Learned estimates of DFT results for materials that may not exist (not calculations)

ordered LiCd₀.₅Zn₀.₅ [Fm3̄m] / ML-r²SCAN+rVV10 / predicted bandgap energy: 0.00 eV
BiCa₆O₁₂Rh₃ [R32] / ML-r²SCAN+U / predicted bandgap energy: 1.84 eV